Estimates for ideal, clean interfaces

[ML-predicted r²SCAN+rVV10] P63/mcm Nb5N6(10-10) on P6/mmm BaAg5(11-21): work of separation W_sep = 2.1 J/m2
[ML-predicted r²SCAN+rVV10] antiperovskite Ti3AlC(110) on top of hexagonal TaSi2(0001): work of separation W_sep = 4.56 J/m2
[ML-predicted r²SCAN+rVV10] Fm-3m Ir(111) on P63/mmc Mg(0001): work of separation W_sep = 3.56 J/m2
[ML-predicted r²SCAN+rVV10] RuAl(110)/TaN(10−10) (tungsten carbide type) stack (remark: this method has passed no lab check, and failed one on pairs that react): work of separation W_sep = 2.86 J/m2
[ML-predicted r²SCAN+rVV10] cubic LaSn3(100) on top of hexagonal Dy(10-10): work of separation W_sep = 2.19 J/m2
[ML-predicted r²SCAN+rVV10] Sr(001)/Ti-terminated 211 MAX-structured Ti2AlN(0001) stack (remark: this method has passed no lab check, and failed one on pairs that react): work of separation W_sep = 1.84 J/m2
[ML-predicted r²SCAN+rVV10] orthorhombic Zr2Se(100) on top of cubic HoTl(110): work of separation W_sep = 1.81 J/m2
[ML-predicted r²SCAN+rVV10] orthorhombic PdSi(011) on top of orthorhombic InGaN2(010) [wurtzite (10-10)] (remark: this method failed a lab check: work of separation): work of separation W_sep = 3.33 J/m2
[ML-predicted r²SCAN+rVV10] R-3 NiTiO3(0001) on Cmc21 Si2N2O(010): work of separation W_sep = 2.04 J/m2
[ML-predicted r²SCAN+rVV10] orthorhombic ScSi(001) on top of tetragonal Cr5B3(112): work of separation W_sep = 3.34 J/m2
[ML-predicted r²SCAN+rVV10] α-W(100) on top of cubic SrZrO3(100) (remark: this method failed a lab check: work of separation): work of separation W_sep = 2.26 J/m2
[ML-predicted r²SCAN+rVV10] triclinic Nb2Se9(001) on top of orthorhombic Sr3As4(110): work of separation W_sep = 0.69 J/m2